Surrogate-model predictions

Task: estimate the ML-estimated HSE result for C replacing P next to Ag replacing Ga in gallium phosphide.
Answer: E_bind (isolated defects minus complex) for Ag_Ga× + C_P′ ⇌ (Ag_Ga–C_P)′ 0.22 eV

Q: What does estimated HSE give for Be at an interstitial site next to B replacing Ga in gallium arsenide (remark: shallow levels aren't counted)?
A: The ε(2+/0) − E_v is 0.78 eV.

Task: estimate the estimated HSE result for B replacing Zr next to Al replacing Zr in baddeleyite (zirconia) (remark: shallow levels aren't counted).
Answer: ε(2+/1+) − E_v 0.66 eV

Task: estimate the ML-predicted r²SCAN result for Mn hopping between interstitial positions in bixbyite scandium oxide (Ia-3) (q=+3).
Answer: migration barrier 1.26 eV

Task: estimate the ML-estimated HSE result for H at an interstitial site next to Cu replacing Ti in rutile titanium dioxide (P42/mnm).
Answer: E_bind (isolated defects minus complex) for neutral defects 3.04 eV

Q: What does ML-estimated HSE give for K at an interstitial site next to F replacing C in 4H-silicon carbide (remark: shallow levels aren't counted)?
A: The ε(4+/3+) − E_v is 0.36 eV.

Q: What does ML-estimated HSE give for a substitutional Nb impurity next to a substitutional Ag impurity in silicon (remark: shallow levels aren't counted)?
A: The E_c − ε(0/1−) is 0.43 eV.

Task: estimate the ML-estimated HSE result for C on Al's site next to interstitial K in α-Al2O3 (R-3c).
Answer: E_bind (isolated defects minus complex) for C_Al′′ + K_i• ⇌ (C_Al–K_i)′ 2.17 eV

Task: estimate the ML-HSE result for Cu at an interstitial site next to a substitutional Ge impurity in cubic diamond (carbon) (remark: shallow levels aren't counted).
Answer: ε(0/1−) − E_v 4.21 eV

Task: estimate the estimated HSE result for vanadium hopping between interstitial positions in indium phosphide (q=+1).
Answer: migration barrier 1.04 eV

Q: What does ML-estimated HSE give for F replacing O next to Ca replacing In in bixbyite indium oxide (Ia-3)?
A: The E_bind (isolated defects minus complex) for Ca_In× + F_O• ⇌ (Ca_In–F_O)• is 0.45 eV.

Q: What does ML-estimated r²SCAN give for Ar migration by the interstitial mechanism in InGaZnO4 (P2/m) (ordered crystalline, charge 0)?
A: The migration barrier is 0.98 eV.

Task: estimate the ML-HSE result for vacancy-assisted diffusion of substitutional S on O sites in rhombohedral lithium tantalate (R3c) (q=+2).
Answer: migration barrier 2.06 eV

Task: estimate the estimated HSE result for Li at an interstitial site next to an O-on-Hf antisite in monoclinic hafnium oxide (P21/c) (remark: shallow levels aren't counted).
Answer: ε(3+/2+) − E_v 0.71 eV

Task: estimate the ML-predicted HSE result for Re on Zn's site next to Sn on Zn's site in wurtzite ZnO (P63mc).
Answer: E_bind (isolated defects minus complex) for neutral defects 0.28 eV

Q: What does ML-predicted HSE give for Hf migration by the interstitial mechanism in ZnSe (F-43m) (zinc-blende, charge +4)?
A: The migration barrier is 1.75 eV.

Task: estimate the estimated HSE result for a monovacancy next to a substitutional Bi impurity in germanium.
Answer: E_bind (isolated defects minus complex) for Fermi energy at the conduction band edge 1.75 eV

Q: What does ML-estimated HSE give for Mg on B's site next to P on B's site in h-BN (P63/mmc) (remark: shallow levels aren't counted)?
A: The ε(1+/1−) − E_v is 3.83 eV.

Task: estimate the ML-predicted r²SCAN result for Ge hopping between interstitial positions in tetragonal tin monoxide (P4/nmm) (q=+4).
Answer: migration barrier 1.11 eV

Task: estimate the ML-predicted HSE result for C at an interstitial site next to a Zr monovacancy in zircon (ZrSiO4) (remark: shallow levels aren't counted).
Answer: ε(0/2−) − E_v 3.15 eV

Q: What does estimated HSE give for vanadium at an interstitial site next to a Si-on-N antisite in beta-silicon nitride?
A: The E_bind (isolated defects minus complex) for Si_N′ + vanadium_i× ⇌ (Si_N–vanadium_i)′ is 1.3 eV.

Task: estimate the estimated HSE result for a Si-on-Hf antisite next to Al replacing Hf in hafnon (hafnium silicate).
Answer: E_bind (isolated defects minus complex) for Fermi energy at the conduction band edge -0.24 eV

Q: What does ML-predicted HSE give for F at an interstitial site next to P replacing La in hexagonal lanthanum oxide (remark: shallow levels aren't counted)?
A: The ε(1−/3−) − E_v is 4.46 eV.

Q: What does surrogate HSE give for N replacing O next to In replacing Ti in antiferrodistortive strontium titanate (remark: shallow levels aren't counted)?
A: The ε(6+/4+) − E_v is 0.56 eV.

Q: What does estimated HSE give for Nb replacing Ca next to Na replacing Ca in α-calcium fluoride (remark: shallow levels aren't counted)?
A: The ε(1−/2−) − E_v is 8.96 eV.

Q: What does estimated HSE give for Sb replacing Hf next to Al replacing Hf in monoclinic HZO (Pc) (chemically ordered alloy)?
A: The E_bind (isolated defects minus complex) for Fermi energy at the conduction band edge is 0.17 eV.

Q: What does ML-HSE give for Li replacing Al next to Fe replacing La in rhombohedral lanthanum aluminate (R-3c)?
A: The E_bind (isolated defects minus complex) for Fe_La′ + Li_Al′′ ⇌ (Fe_La–Li_Al)′′′ is -0.03 eV.

Task: estimate the estimated HSE result for an O monovacancy next to W replacing Sn in rutile tin dioxide.
Answer: E_bind (isolated defects minus complex) for W_Sn•• + V_O•• ⇌ (W_Sn–V_O)•••• -1.36 eV

Q: What does ML-estimated HSE give for Nb replacing Ga next to C replacing O in β-gallium oxide (C2/m)?
A: The E_bind (isolated defects minus complex) for neutral defects is 1.51 eV.

Task: estimate the estimated HSE result for Be at an interstitial site next to As replacing Si in α-quartz silica.
Answer: E_bind (isolated defects minus complex) for Fermi energy at the valence band edge -2.18 eV

Task: estimate the ML-estimated HSE result for Si on O's site next to interstitial C in ceria (CeO2) (Fm-3m).
Answer: E_bind (isolated defects minus complex) for Si_O′′ + C_i× ⇌ (Si_O–C_i)′′ 1.58 eV

Q: What does ML-estimated HSE give for Cu on Y's site next to Sr on Y's site in cubic Y2O3 (Ia-3)?
A: The E_bind (isolated defects minus complex) for Cu_Y′ + Sr_Y′ ⇌ (Cu_Y–Sr_Y)′′ is 0.15 eV.